Rough figures, taken from calculations and perturbed at random

1. baddeleyite-type HfO2, defect pair of strontium substituting for hafnium and barium substituting for hafnium (Sr_{Hf}–Ba_{Hf}): approximate DFT-HSE06 (remark: the host may rearrange around Ba_Hf–Sr_Hf(0)) (0/2-) transition level above the valence band 1.58 eV
2. diamond cubic Si, defect pair of hydrogen in an interstitial position and fluorine in an interstitial position (H_{i}–F_{i}): approximate DFT-HSE06 association energy (positive if bound) for Fermi level in the middle of the gap 1.03 eV
3. 4H-SiC (P63mc), Sc on Si's site next to interstitial F: approximate DFT-HSE06 association energy (positive if bound) for (Sc_{Si}–F_{i})^{+} formed from Sc_{Si}^{0} + F_{i}^{+} 1.24 eV
4. sapphire (Al2O3), defect pair of calcium substituting for aluminum and carbon substituting for aluminum (Ca_{Al}–C_{Al}): approximate DFT-HSE06 (remark: C_Al–Ca_Al(-6) can rearrange into a lower defect; C_Al–Ca_Al(-6) has rearranged away from the named sites; the host may rearrange around C_Al–Ca_Al(-6); C_Al–Ca_Al(-6) may not be converged; the host may rearrange around C_Al(-3)) association energy (positive if bound) for (C_{Al}–Ca_{Al})^{6-} formed from C_{Al}^{3-} + Ca_{Al}^{-} + 2 e⁻ 0.88 eV
5. α-quartz SiO2 (P3221, no. 154), defect pair of a vacant silicon site and carbon substituting for silicon (Va_{Si}–C_{Si}): approximate DFT-HSE06 (remark: C_Si–v_Si(0) may not be converged; C_Si–v_Si can rearrange into a lower defect) association energy (positive if bound) for neutral defects 0.77 eV
6. wurtzite GaN (P63mc, no. 186), defect pair of oxygen substituting for nitrogen and germanium substituting for gallium (O_{N}–Ge_{Ga}): approximate DFT-HSE06 (2+/0) transition level above the valence band 2.27 eV